Estimated by a model fitted to DFT

Task: estimate the ML-HSE06 result for a nearest-neighbor pair of a Li_i interstitial and an Al_Zr substitution in monoclinic ZrO2 (space group P21/c).
Answer: fixed-charge binding energy (q = 0) 1 eV

Q: What does surrogate HSE06 give for Mg on B's site next to interstitial Co in cubic BN?
A: The binding energy (positive if they attract) (Mg_B(-1) + Co_i(+2) → Mg_B–Co_i(+1)) is 2.31 eV.

Task: estimate the surrogate HSE06 result for Fe on the Ga sublattice as a nearest neighbour of one Cl atom in an interstitial position in beta-Ga2O3 (space group C2/m).
Answer: binding energy with pair and constituents neutral 0.41 eV

Q: What does ML-HSE06 give for As at a site normally held by O adjacent to one Zn atom in place of a host Si atom in α-quartz SiO2?
A: The binding energy of the complex formed via As_O(+3) + Zn_Si(+1) → As_O–Zn_Si(+4) is 6.81 eV.

Task: estimate the estimated HSE06 result for the V_C-Ni_i complex in 4H-SiC (space group P63mc).
Answer: binding energy (positive if they attract) (v_C(-2) + Ni_i(0) → v_C–Ni_i(-2)) 2.56 eV

Task: estimate the ML-predicted HSE06 result for one Nb atom in place of a host Ga atom and one Zn atom in place of a host Ga atom on neighbouring sites in wurtzite GaN.
Answer: binding energy when E_F lies at the valence band's top 0.76 eV

Q: What does ML-predicted HSE06 give for Mn on Ga's site next to Ti on Ga's site in zinc-blende GaAs?
A: The charge-conserving binding energy for Mn_Ga(-1) + Ti_Ga(+1) → Mn_Ga–Ti_Ga(0) is 0.4 eV.

Task: estimate the ML-predicted HSE06 result for Zn occupying one Ge site directly beside Be at an interstitial site in germanium.
Answer: binding energy for Zn_Ge(-2) + Be_i(+2) → Zn_Ge–Be_i(0) 1.58 eV

Task: estimate the ML-predicted HSE06 result for Cl on the Se sublattice as a nearest neighbour of the K-on-W substitution in 2H-WSe2 (space group P63/mmc).
Answer: complex binding energy for total charge -1 1.94 eV

Task: estimate the ML-HSE06 result for the Al monovacancy paired with a single C atom replacing O at nearest-neighbour distance in theta-Al2O3.
Answer: binding energy (attraction positive) for C_O(-1) + v_Al(-3) → C_O–v_Al(-4) -1.45 eV

Q: What does estimated HSE06 give for P substituting for Si in the first coordination shell of the Ge-on-Si substitution in diamond cubic Si (space group Fd-3m)?
A: The binding energy (positive if they attract) (Ge_Si(0) + P_Si(+1) → Ge_Si–P_Si(+1)) is -0.01 eV.

Q: What does ML-HSE06 give for the Cl_O substitutional defect adjacent to an interstitial Cu atom in bixbyite Y2O3?
A: The fixed-charge binding energy (q = +2) is 0.13 eV.